{"formula": "Sr3YInS6", "sg": "No. 167", "xc": "ML-r2SCAN+rVV10", "highest phonon frequency ω_max [cm^-1]": 335}
{"formula": "titanium tetrafluoride", "sg": "No. 15", "xc": "ML-r2SCAN+U+rVV10", "highest phonon frequency ω_max [cm^-1]": 835}
{"formula": "Bi3AcSe6", "sg": "R-3", "xc": "ML-r2SCAN", "highest phonon frequency ω_max [cm^-1]": 189}
{"formula": "Sc3OC4", "sg": "Immm", "xc": "ML-r2SCAN", "highest phonon frequency ω_max [cm^-1]": 1355}
{"formula": "MgCo3F8", "sg": "No. 21", "xc": "ML-r2SCAN+U", "highest phonon frequency ω_max [cm^-1]": 548}
{"formula": "CaVBr4", "sg": "No. 109", "xc": "ML-r2SCAN+U", "highest phonon frequency ω_max [cm^-1]": 264}
{"formula": "Ca2MgIn8Co2", "sg": "No. 191", "xc": "ML-r2SCAN", "highest phonon frequency ω_max [cm^-1]": 242}
{"formula": "ClGaTeS", "sg": "No. 71", "xc": "ML-r2SCAN", "highest phonon frequency ω_max [cm^-1]": 398}
{"formula": "In5CuF8", "sg": "I-4", "xc": "ML-r2SCAN", "highest phonon frequency ω_max [cm^-1]": 420}
{"formula": "Na11V2RuF22", "sg": "No. 119", "xc": "ML-r2SCAN", "highest phonon frequency ω_max [cm^-1]": 609}
{"formula": "LaCo3B", "sg": "No. 221", "xc": "ML-r2SCAN", "highest phonon frequency ω_max [cm^-1]": 623}
{"formula": "LuCuSeF", "sg": "P4/nmm", "xc": "ML-r2SCAN", "highest phonon frequency ω_max [cm^-1]": 426}
{"formula": "Ba6RaHf(BO3)6", "sg": "No. 148", "xc": "ML-r2SCAN", "highest phonon frequency ω_max [cm^-1]": 1339}
{"formula": "NaMg2F5", "sg": "Imma", "xc": "ML-r2SCAN", "highest phonon frequency ω_max [cm^-1]": 651}
{"formula": "PMgSi", "sg": "No. 194", "xc": "ML-r2SCAN", "highest phonon frequency ω_max [cm^-1]": 479}
{"formula": "Ag2SiF8", "sg": "No. 12", "xc": "ML-r2SCAN", "highest phonon frequency ω_max [cm^-1]": 815}
{"formula": "Sc5Y3O12", "sg": "No. 24", "xc": "ML-r2SCAN", "highest phonon frequency ω_max [cm^-1]": 694}
{"formula": "HfFeSb7O7", "sg": "C2/m", "xc": "ML-r2SCAN", "highest phonon frequency ω_max [cm^-1]": 687}
{"formula": "Be2ZnTe2Se", "sg": "No. 36", "xc": "ML-r2SCAN+rVV10", "highest phonon frequency ω_max [cm^-1]": 529}
{"formula": "KFeSe2", "sg": "No. 15", "xc": "ML-r2SCAN+rVV10", "highest phonon frequency ω_max [cm^-1]": 302}
{"formula": "Rh4Si2O", "sg": "I4/mmm", "xc": "ML-r2SCAN", "highest phonon frequency ω_max [cm^-1]": 559}
{"formula": "MgAl2Cl8", "sg": "C2/c", "xc": "ML-r2SCAN+U+rVV10", "highest phonon frequency ω_max [cm^-1]": 581}
{"formula": "Nb3ScN4", "sg": "No. 166", "xc": "ML-r2SCAN", "highest phonon frequency ω_max [cm^-1]": 624}
{"formula": "SmYAg2S2O2", "sg": "C2/c", "xc": "ML-r2SCAN", "highest phonon frequency ω_max [cm^-1]": 591}
{"formula": "AlGa3P4", "sg": "P21/m", "xc": "ML-r2SCAN+rVV10", "highest phonon frequency ω_max [cm^-1]": 462}
{"formula": "Tl6Zn3Cu3Te2I11", "sg": "No. 15", "xc": "ML-r2SCAN+rVV10", "highest phonon frequency ω_max [cm^-1]": 213}
{"formula": "Ca3Nb2O8", "sg": "No. 64", "xc": "ML-r2SCAN", "highest phonon frequency ω_max [cm^-1]": 887}
{"formula": "Sc3O3S", "sg": "No. 148", "xc": "ML-r2SCAN", "highest phonon frequency ω_max [cm^-1]": 616}
{"formula": "ZnPtTeO6", "sg": "No. 163", "xc": "ML-r2SCAN+U", "highest phonon frequency ω_max [cm^-1]": 718}
{"formula": "Ca3CuO4", "sg": "No. 186", "xc": "ML-r2SCAN+U", "highest phonon frequency ω_max [cm^-1]": 605}
{"formula": "LaPt2Se2C", "sg": "No. 139", "xc": "ML-r2SCAN", "highest phonon frequency ω_max [cm^-1]": 1058}
{"formula": "Sr2MnO4", "sg": "No. 14", "xc": "ML-r2SCAN+U", "highest phonon frequency ω_max [cm^-1]": 797}